crystal & space group & functional & result \\
\hline
SiS3 & Cmcm, no. 63 & ML-r²SCAN and r²SCAN+rVV10 & electronic contribution to the dielectric constant 4.99 \\
intermetallic Sr2Ag4Zn3Ga & Imm2, no. 44 & ML-r²SCAN & plasma frequency ωp 4.76 eV \\